Machine-learning estimates, not calculations

Crystal & Theory & Remark & Work of separation [J/m²] \\
\hline
cubic TiTc(110)/orthorhombic BaZnOS(110) stack & ML-predicted r2SCAN+rVV10 & this method failed a lab check: work of separation & 2.55 \\
hexagonal Zr3Al3C5(0001)/cubic KH(100) stack & ML-predicted r2SCAN+rVV10 & this method failed a lab check: work of separation & 0.83 \\
cubic Ag2O(110)/orthorhombic Ba2ZnSb2(010) stack & ML-predicted r2SCAN+rVV10 & - & 1.67 \\
Im-3m V(100) on P21/c ZrO2(110) & ML-predicted r2SCAN+rVV10 & this method failed a lab check: work of separation & 2.22 \\
I4/mmm VNi3(001) on Fm-3m Co2FeSi(100) & ML-predicted r2SCAN+rVV10 & - & 5.23 \\
hexagonal CuS(0001)/cubic ZrO2(111) stack & ML-predicted r2SCAN+rVV10 & this method failed a lab check: work of separation & 1.27 \\
cubic TmAu(100)/tetragonal CuInTe2(103) stack & ML-predicted r2SCAN+rVV10 & this method failed a lab check: work of separation & 2.22 \\
I4/mmm WSi2(001) on P42/mnm RuO2(101) & ML-predicted r2SCAN+rVV10 & - & 3.33 \\